NbN(100) (Fm-3m) contact on AlInP₂(112) (P-4m2) [zincblende (110)]; ML-r2SCAN+rVV10 with HSE06 band edges (remark: this method failed a lab check); Schottky barrier to the conduction band 1.17 eV
Hf₃Si₂(100) (P4/mbm) contact on CaS(100) (Fm-3m); ML-r2SCAN+rVV10 with HSE06 band edges (remark: this method failed a lab check); Schottky barrier to the conduction band 0.41 eV
In(110) (I4/mmm) contact on Ag₂GeS₃(100) (Cmc2₁); ML-r2SCAN+rVV10 with HSE06 band edges (remark: this method failed a lab check); Schottky barrier to the conduction band 0.28 eV
Im-3m Li(110) on P-3m1 Ge2Sb2Te5(0001); ML-r2SCAN+rVV10 with HSE06 band edges (remark: this method failed a lab check); Schottky barrier to the conduction band -0.10 eV
P42/mnm CoGa3(001) on Pnma Sr2Sn(001); ML-r2SCAN+rVV10 with HSE06 band edges (remark: this method failed a lab check); Schottky barrier to the conduction band 0.47 eV
TiAl₃(101) (I4/mmm) contact on GeO₂(10-10) (P3₁21); ML-r2SCAN+rVV10 with HSE06 band edges (remark: this method failed a lab check); Schottky barrier to the conduction band 0.57 eV
V₃Sn(111) (Pm-3n) contact on CaMoO₄(001) (I4₁/a); ML-r2SCAN+rVV10 with HSE06 band edges (remark: this method failed a lab check); Schottky barrier to the conduction band 0.50 eV
MnBi(10-10) (P6₃/mmc) contact on Ca₄Bi₂O(001) (I4/mmm); ML-r2SCAN+rVV10 with HSE06 band edges (remark: this method failed a lab check); Schottky barrier to the conduction band 0.90 eV
Im-3m V(100) on R-3m CuRhO2(01-12); ML-r2SCAN+rVV10 with HSE06 band edges (remark: this method failed a lab check); Schottky barrier to the conduction band 1.08 eV
P63/mmc Sr(10-10) on P-1 In4Sn3O12(001); ML-r2SCAN+rVV10 with HSE06 band edges (remark: this method failed a lab check); Schottky barrier to the conduction band -0.83 eV
TiSi₂(010) (Cmcm) contact on K₂Te(110) (Fm-3m); ML-r2SCAN+rVV10 with HSE06 band edges (remark: this method failed a lab check); Schottky barrier to the conduction band 0.69 eV
TiSi(110) (Pnma) contact on BAs(110) (F-43m); ML-r2SCAN+rVV10 with HSE06 band edges (remark: this method failed a lab check); Schottky barrier to the conduction band 1.29 eV
MoC(10-11) (P-6m2) contact on CaZn₂As₂(0001) (P-3m1); ML-r2SCAN+rVV10 with HSE06 band edges (remark: this method failed a lab check); Schottky barrier to the conduction band 0.63 eV
Co₂FeAl(110) (Fm-3m) contact on Ca₂Ge(001) (Pnma), fit 2; ML-r2SCAN+rVV10 with HSE06 band edges (remark: this method failed a lab check); Schottky barrier to the conduction band 0.54 eV
Hf₂S(0001) (P6₃/mmc) contact on BaCO₃(100) (Pnma); ML-r2SCAN+rVV10 with HSE06 band edges (remark: this method failed a lab check); Schottky barrier to the conduction band 1.66 eV
Pt(111) (Fm-3m) contact on Ag₂ZnSiS₄(010) (Pc); ML-r2SCAN+rVV10 with HSE06 band edges (remark: this method failed a lab check); Schottky barrier to the conduction band 1.58 eV
Sn(100) (I4₁/amd) contact on Bi₂Se₃O₁₀(110) (C2/c); ML-r2SCAN+rVV10 with HSE06 band edges (remark: this method failed a lab check); Schottky barrier to the conduction band 1.16 eV
V₆Si₅(010) (Ibam) contact on GaN(110) (F-43m); ML-r2SCAN+rVV10 with HSE06 band edges (remark: this method failed a lab check); Schottky barrier to the conduction band 0.69 eV
Li(100) (Im-3m) contact on Na₃Sb(100) (Fm-3m); ML-r2SCAN+rVV10 with HSE06 band edges (remark: this method failed a lab check); Schottky barrier to the conduction band -0.01 eV
Nb₅Te₄(110) (I4/m) contact on NdN(100) (Fm-3m); ML-r2SCAN+rVV10 with HSE06 band edges (remark: this method failed a lab check; 4f levels left out); Schottky barrier to the conduction band -0.36 eV
Fe₃Si(110) (Fm-3m) contact on BaSe₃(001) (P-42₁m); ML-r2SCAN+rVV10 with HSE06 band edges (remark: this method failed a lab check); Schottky barrier to the conduction band 0.74 eV
Fm-3m Co(100) on R-3m CuCrO2(1-102); ML-r2SCAN+rVV10 with HSE06 band edges (remark: this method failed a lab check); Schottky barrier to the conduction band 1.71 eV
Fm-3m NbN(100) on F-43m ZnS(100), fit 2; ML-r2SCAN+rVV10 with HSE06 band edges (remark: this method failed a lab check); Schottky barrier to the conduction band 0.96 eV
NbRu(101) (P4/mmm) contact on MgO(100) (Fm-3m); ML-r2SCAN+rVV10 with HSE06 band edges (remark: this method failed a lab check); Schottky barrier to the conduction band 2.62 eV